Predictions of a model fitted to DFT (not calculations)

With ML-r2SCAN and r2SCAN+rVV10, we obtain for TiSnSe3 (P1) a static dielectric constant of 43.2.

With ML-r²SCAN, we obtain for the (110) surface of BiScTaO6 (P42nm) a work function of 6.09 eV.